Estimates from a network trained on simulations for real and hypothetical materials (not simulated directly):

| formula | space group | case | theory | remark | result |
|---|---|---|---|---|---|
| Co2Si-structured Ni$_2$Si(210)–Zn(0001) interface | - | - | ML-r2SCAN+rVV10 | this method failed a lab check | work of interfacial separation per unit area 2.22 J/m2 |
| Cs8Zn2AsP3 | P-1 | - | ML-r2SCAN | - | optical dielectric constant calculated with r2SCAN 5.40 |
| Y9Sc6Ga5Se30 | Cccm | - | ML-r2SCAN | - | optical dielectric constant calculated with r2SCAN 7.93 |
| Al4SnO7 | Pmn21 | interstitial Sn, in the growth that favours it most | ML-r2SCAN with HSE06 band edges | further charges may be stable | defect formation energy at mid-gap 2.41 eV |
| Ti10Bi3O5 | Amm2 | - | ML-r2SCAN | - | B$_0$ 112 GPa |
| BaSeF | C2/m, No. 12 | evaluated at temperature T = 300 K | ML-r2SCAN | - | lattice thermal conductivity κ$_l$ in the absence of isotopic disorder 2.32 W m-1 K-1 |
| melt-quenched amorphous Al$_{14}$Zr$_{13.3}$Hf$_{9.6}$O$_{55.5}$N$_{7.6}$ | - | - | ML-r2SCAN+rVV10 | a learned potential made the glass | gravimetric density 6.00 g/cc |
| NbRe on top of amorphous ZrO$_2$ | - | - | ML-r2SCAN | a learned potential made the glass; this method failed a lab check | effective work function 3.96 eV |